Rough figures, taken from calculations and perturbed at random

NiSi2 (Fm-3m), N atom at an interstitial site, fluorite-type / approximate r2SCAN (remark: The final single points moved r2SCAN's barrier by +0.14 eV, so it depends on the k-points, or on which electronic state a run finds) / kinetic barrier to long-range diffusion (in all three dimensions): 0.36 eV
diamond, complex of a single Ge atom replacing C and Ge at a site normally held by C at nearest-neighbour separation / approximate HSE06 / binding energy of the complex formed via Ge_C(0) + Ge_C(0) + h⁺ → Ge_C–Ge_C(+1): -1.77 eV